All values below are estimates from a machine-learned model of what the named method would give, not calculations or measurements. Some random noise has been added.

When Os (0001) in contact with Pt-ended PtCoO2 (0001) (delafossite structure) across an interface containing 8.3e14 atoms/cm² of phosphorus (remark: not checked against measurements) is treated with ML-predicted r2SCAN, the work of separation after relaxation is about 3.18 J m-2.
Property: work of separation after relaxation; system: Nb (110)/SrO-ended SrTiO3 (001) (cubic perovskite structure) with hydrogen at 0.85 monolayer coverage between film and substrate (remark: not checked against measurements); ML-predicted r2SCAN value: about 0.3 J m-2.
Method: ML-predicted r2SCAN; property: interfacial dopant segregation energy; structure: carbon at an interstitial site at the junction of TiNi2Ga and Si (001) (remark: an idealized interface); value: -1.5 eV.
The entry for the complex formed by Br on a lattice site and Mn on a lattice site in diamond-cubic germanium records the ML-predicted HSE06 binding energy Eb (neutral pair from neutral constituents, energy cost of separating the pair) as 1.6 eV.
For an overlayer of Al3Sc (111) on WSi2 (001) (molybdenum disilicide structure) with 7.3e14 boron atoms per square centimetre at the buried interface (remark: this method has passed no lab check, and failed one on pairs that react), the work of separation (relaxed, with the impurity staying on whichever surface gives the lower energy) at the ML-predicted r2SCAN+rVV10 level of theory is about 2.7 J m-2.
ML-predicted r2SCAN | an overlayer of Sr (001) on Ti-ended Ti5Si3 (0001) (Mn5Si3 structure) with 10.5 atoms of chromium per square nanometre at the buried interface (remark: not checked against measurements) | impurity-modified work of separation | about 1.5 J m-2
Method: ML-predicted r2SCAN+rVV10; property: work of adhesion (energy per area to part the interface into relaxed surfaces, leaving the impurity where the energy is lower); structure: Au (111) in contact with RuO2 (110) (rutile structure) across an interface containing 6.0 atoms of chlorine per square nanometre (remark: this method has passed no lab check, and failed one on pairs that react); value: 0.95 J m-2.
Next is the Cu(i)-Ga(Cd) complex in zinc-blende CdTe (F-43m, cubic), where ML-predicted HSE06 puts the binding energy (positive if they attract) (between neutral defects) at 0.4 eV.
For one scandium atom in an interstitial position at the interface of SiGe (001) with an overlayer of LaSi2 (remark: an idealized interface), we find the ML-predicted r2SCAN minimum segregation energy (interface minus semiconductor interior, at the most favourable site) to be -2.74 eV.
For the segregation energy per dopant atom of an extra sulfur atom between lattice sites at the interface that Si (001) forms with BaGe (remark: an idealized interface), ML-predicted r2SCAN yields -4.5 eV.
Estimated energy of segregation (dopant at the optimal interface site minus dopant in the semiconductor) for the Co_i defect at the interface that SiGe (110) forms with YGe (remark: an idealized interface) (ML-predicted r2SCAN): about -1.8 eV.
As for the Cu<sub>i</sub>-W<sub>i</sub> complex in zincblende GaP, the binding energy of the complex for neutral defects (positive means attraction) with ML-predicted HSE06 comes out at about 0.7 eV.
Within ML-predicted HSE06, the association energy for neutral pair from neutral constituents (positive = bound) for the Ge-Ru pair (Ge_Si–Ru_Si) in diamond cubic Si (#227) comes to about 0.2 eV.
Entry for Bi (0001) on Ti-ended Ti2AlN (0001) (211 MAX structure) with boron at 1.14 monolayer coverage between them (remark: this method has passed no lab check, and failed one on pairs that react): ML-predicted r2SCAN+rVV10 relaxed work of separation (impurity left on the energetically preferred surface) = about 1.64 J m-2.
For Ag in an interstitial position next to substitutional Cr on the Be site in bromellite (beryllium oxide), we find the ML-predicted HSE06 association energy (energy cost of separating the pair) for neutral pair from neutral constituents to be about 0.93 eV.
ML-predicted HSE06 | W on Al's site next to interstitial Mo in theta-Al2O3 (C2/m) | binding energy Eb (neutral defects, positive = bound) | 2.2 eV
ML-predicted r2SCAN+rVV10 puts the relaxed interfacial work of separation for a film of Sn (100) on Al2O3 (100) (β-gallia structure) with chlorine at 8.2 atoms per nm² at the interface (remark: this method failed a lab check: a work of adhesion's change between two substrates) at about 0.2 J m-2.
